Estimates for ideal, clean interfaces

Crystal & Method & Work of separation [J/m²] \\
\hline
Pnma Ir2Si(010) on Pnma CoB(210) & estimated r2SCAN+rVV10 & 4.1 \\